Surrogate-model predictions

{"compound": "ZnO", "system": "interstitial Br diffusion, q=+3", "method": "surrogate r2SCAN meta-GGA", "migration barrier [eV]": 1}
{"compound": "Al2O3", "space_group": "#167", "system": "interstitial Se diffusion, corundum, q=-2", "method": "ML-estimated HSE06 hybrid DFT", "migration barrier [eV]": 2.06}